Learned estimates of DFT results for real and hypothetical materials (not first-principles results):

Ra3W2O9 [#15] by ML-hybrid DFT (HSE06) (remark: without LO-TO splitting) => ω_max(Γ) 890 1/cm
amorphous SiLaOxNy (Si:La = 79:21, O:N = 91:9) by ML-DFT (r2SCAN) (remark: a learned potential made the glass) => energy of formation -2.9 eV/atom